Learned estimates of DFT results for known or invented materials (not simulated directly)

According to ML-r²SCAN+U, Ce2Ti2SiO9 in C2/m has a hole eff. mass of 30.2 m_e.
At the ML-r²SCAN+rVV10 level, SrCa₂Sb₂ in P3̄m1, no. 164 shows a hole eff. mass of 0.55 m_e.
According to ML-r²SCAN+U, CuCr₂LiP₄S₁₂O₂ in P1̄, no. 2 has a hole eff. mass of 6.7 m_e.
At the ML-DFT-r2SCAN level, VNbTiO₆ in P2₁, no. 4 shows a hole eff. mass of 9.9 m_e.
According to ML-r²SCAN+rVV10, C₆H₆I₂CuN₄ in P1̄, no. 2 has a hole eff. mass of 8.4 m_e.
At the ML-DFT-r2SCAN level, SrScNpO6 in P-31c shows a hole eff. mass of 3.7 m_e.
According to ML-r²SCAN+U, Co₂NaKF₁₀ in C2/m, no. 12 has a hole eff. mass of 11.8 m_e.
At the ML-r²SCAN+U level, W₃TiCs₂O₁₂ in Cc, no. 9 shows a hole eff. mass of 4.0 m_e.
At the ML-DFT-r2SCAN level, SrFe2SiGeO8 in C2/c shows a hole eff. mass of 8.1 m_e.
At the ML-DFT-r2SCAN level, yttrium fluorosulfide in R3̄m, no. 166 shows a hole eff. mass of 1.04 m_e.
According to an ML model of a calculation of effective masses (r²SCAN on HSE06's structure, without spin-orbit coupling), GaIn₂P₃ in I4̄m2, no. 119 has an average effective mass of holes of 0.49 m_e.
At the ML-DFT-r2SCAN level, CuNaH₃ in P1̄, no. 2 shows a hole eff. mass of 0.96 m_e.
According to ML-DFT-r2SCAN, Hg₄InTl₃SeS₆ in P1̄, no. 2 has a hole eff. mass of 1.13 m_e.
At the ML-DFT-r2SCAN level, Hg₂V₃CaTe₃Se₁₈ in C2/c, no. 15 shows a hole eff. mass of 4.4 m_e.
At the ML-DFT-r2SCAN level, ZnCo2Ni3O6 in R-3m shows a hole eff. mass of 3.8 m_e.
According to ML-DFT-r2SCAN, Pb3(PO4)2 in P21/c has a hole eff. mass of 2.73 m_e.
According to ML-r²SCAN+rVV10, Al₂HgCl₈ in C2/c, no. 15 has a hole eff. mass of 7.3 m_e.
At the ML-r²SCAN+rVV10, averaged at 300 K level, AgLuO₂ in R3̄m, no. 166 shows an average effective mass of holes of 1.43 m_e.
According to ML-DFT-r2SCAN, Au₂CaF₈ in Pna2₁, no. 33 has a hole eff. mass of 10.6 m_e.
At the ML-r²SCAN+rVV10 level, Nd₈S₉I₆Br₁₂ in P2₁2₁2₁, no. 19 shows a hole eff. mass of 6.3 m_e.
At the ML-DFT-r2SCAN level, HfLa₂CaSe₆ in P2₁/c, no. 14 shows a hole eff. mass of 0.75 m_e.
At the ML model of a calculation of effective masses (r²SCAN on HSE06's structure, without spin-orbit coupling) level, C₁₂H₁₁N₅O₆S in P1̄, no. 2 shows an average effective mass of holes of 9.5 m_e.
According to ML-r²SCAN+rVV10, InZnAgTe₃ in I4̄2d, no. 122 has a hole eff. mass of 0.48 m_e.
According to ML-r²SCAN+rVV10, Sn13H8BrN3O in P-1 has a hole eff. mass of 0.78 m_e.
According to ML-r²SCAN+rVV10, C₂H₆Hg in P2₁/c, no. 14 has a hole eff. mass of 1.53 m_e.
At the ML-r²SCAN+rVV10 level, NpTl₂NaS₄ in P2/m, no. 10 shows a hole eff. mass of 0.90 m_e.
According to ML-r²SCAN+U, CaNiO2 in C2/c has a hole eff. mass of 2.66 m_e.
At the ML-r²SCAN+rVV10 level, LiCl·H₂O in Pmma, no. 51 shows a hole eff. mass of 2.18 m_e.
According to ML-HSE06 with spin-orbit coupling where it matters, averaged at 300 K, over all directions, Be₃GdAs₃ in R3̄, no. 148 has a HSE06 mean hole effective mass mh* of 0.271 m_e.
According to ML-r²SCAN+U, ZnCuSe₂O₈ in I4̄m2, no. 119 has a hole eff. mass of 4.5 m_e.
According to ML-r²SCAN+rVV10, SnMg₂S₄ in P4₁22, no. 91 has a hole eff. mass of 1.62 m_e.
At the ML-r²SCAN+U level, Mo₃AgFr₂F₁₂ in R3̄m, no. 166 shows a hole eff. mass of 5.4 m_e.